Machine-learning estimates, not calculations

ML-estimated HSE06 predicts that interstitial Si neighboring substitutional F on the O site (Si(i)–F(O)) in alpha-quartz SiO2 has a binding energy of the complex for neutral defects (> 0 is attractive) of 3.19 eV. estimated HSE06 predicts that Fe at an interstitial site neighboring substitutional P on the Al site (Fe(i)–P(Al)) in w-AlN has a binding energy of the complex for P(Al)²⁺ + Fe(i)⁺ → (P(Al)-Fe(i))³⁺ (> 0 is attractive) of -1.05 eV.